Cs2GaVO6 [P21/c] by ML-r²SCAN → DFT+SOC formation energy -1.99 eV atom⁻¹
KRb₃Cd₂I₈ [Pbam, no. 55] by ML-r2SCAN + spin-orbit coupling → spin-splitting energy ΔE (CB) 0.0 meV